## Bi2 O5 Rb4 (Pnna, orthorhombic)
ML-r²SCAN results
εs: 8.6

## Gd6MoO12 (R-3)
ML-r2SCAN+rVV10 results
εs: 28.6

## O25 Rb2 Zr12 (P1, triclinic)
ML-HSE06 results
εs: 17.3

## LiYVWO6 (R3)
ML-r2SCAN+U and HSE06 results
εs: 21.2

## Ho2CdGeO6 (Pmc21)
ML-HSE06 results
εs: 13.9

## Mg5Bi2S6O2 (P63cm)
ML-r²SCAN results
εs: 23.8

## LuInO3 (R-3c)
ML-HSE06 results
εs: 17.0

## K1 O8 P2 Sb1 (C2/m, monoclinic)
ML-r²SCAN results
εs: 7.0

## K1 Pt2 Se3 (P-3m1, trigonal)
ML-r2SCAN and PBEsol+U results
εs: 13.7

## Hf3 O8 Ti1 (I-42m, tetragonal)
ML-r²SCAN results
εs: 42.2

## Ba1 Mn1 S5 Sc2 (Pmc21, orthorhombic)
ML-r²SCAN results
εs: 18.6

## As1 Nb1 O5 (C2/c, monoclinic)
ML-r²SCAN results
εs: 21.1